Neural-network predictions (not simulated directly):

| crystal | space group | case | functional | remark | result |
|---|---|---|---|---|---|
| GeSn(AsO3)2 | P-3m1 | - | ML-r²SCAN+U and HSE06 | - | static dielectric constant 14.2 |
| Cu3Au(111) bonded to α-silicon nitride-type Si3N4(10−10) | - | - | ML-r²SCAN+rVV10 | this method failed a lab check | work of separation 1.82 J/m² |
| BaS3 | P-421m | P on S's site | ML-hybrid DFT (HSE06) | further charges may be stable | transition level above valence band (+1/0) 0.48 eV |
| orthorhombic Ca4Zr4WN10 | Cmmm | Ca_Zr, under the most favorable growth conditions for the defect | ML-r²SCAN with HSE06 band edges | further charges may be stable | formation energy with Fermi level in mid gap 2.02 eV |
| orthorhombic CoMn2 | Immm | Mn vacancy hopping, path: the easiest | ML-r²SCAN on a learned potential's paths | - | migration barrier 0.86 eV |
| melt-quenched amorphous B59C32N4H5 (at.%, density 2.337 g/cm³) | - | - | ML-r²SCAN+rVV10 | a learned potential made the glass | Young's modulus 302 GPa |
| melt-quenched amorphous Ge19Sb7Te55Se19 | - | - | ML-r²SCAN+rVV10 | a learned potential made the glass | formation energy -0.01 eV/atom |
| orthorhombic Tl2NpI5 | Pnma | - | ML-r²SCAN+U | - | hole mass 6.3 m_e |